Learned estimates of DFT results for possibly hypothetical materials (not calculations)

ML-r²SCAN+U and HSE06 run on La2YMoW4O15 in P4/mmm finished: RI = 2.41
ML-HSE06 run on orthorhombic IrMnFeO₄ in Imma finished: RI = 2.53
ML-r²SCAN, of the electrons alone, at long wavelengths run on monoclinic Nd₂BeAl₂O₇ in P2₁ finished: RI = 1.88
ML-r²SCANh, of the electrons alone, at long wavelengths run on orthorhombic BaAg₂SnO₄ in I222 finished: RI = 2.07